crystal, space group, case, method, remark, VBM depth below vacuum [eV]
Sr3PrIrO6, R-3c, "(10-11) surface, from the bulk band edges", ML-r2SCAN, 4f levels left out, 3.2
AuZnAg₂F₆, "P-1, No. 2", "(012) facet, from the bulk band edges", ML-HSE06, -, 7.9